Estimates, from a fitted model

For each compound: ML-estimated formation enthalpy [eV/atom]; ML-estimated bulk modulus [GPa]; ML-estimated Debye temperature [K]; ML-estimated average atomic volume [Å³]; ML-estimated Youngs modulus [GPa]
Ta12S29 -1.03, 41.0, 231, 20, 70
NbNi2 -0.23, 202, 402, 13.1, 216
ReHO4 (space group I41/a) -1.43, 19.8, 216, 13.3, 27.4
NaYI2Br2 -1.78, 13.1, 132, 37, 17.6
KZnCl3 -1.82, 17.3, 200, 26, 22.6
MnPb (space group P63/mmc) 0.04, 44.7, 183, 21, 67
Sr(HO)2 -2.01, 31.8, 337, 12.0, 48.4
HfAl0.71Zn2.29 -0.37, 108, 331, 16.4, 164
FeMo2 0.05, 255, 426, 14.1, 260
AgGe 0.09, 80, 234, 18.5, 76
Ag2ClLiO -0.99, 55, 201, 16.1, 40.7
Ti3W -0.01, 135, 235, 16.8, 82
Y2Tc2S7 -1.38, 81, 338, 19.6, 103
V2S5 -0.83, 40.8, 326, 18.3, 62
AsF3 -2.19, 9.1, 186, 16.5, 16.8
BaLa2CoO5 (space group I4/mcm) -3.03, 110, 337, 15.3, 133
PC 0.12, 109, 757, 11.5, 238
La4Pb -0.41, 35.8, 157, 35, 51
LaGaWO6 -2.73, 136, 384, 12.9, 148
Cu2SiH2Se5 -0.29, 39.3, 223, 19.8, 43.2
Ba3Ir2Se7 -1.24, 51, 188, 27, 58
Cl6CsK2La -2.44, 15.8, 169, 35, 19.6
cesium orthophosphate (space group I-42m) -2.44, 33.3, 188, 22, 30.5
trirubidium phosphide -0.34, 14.4, 142, 41, 14.0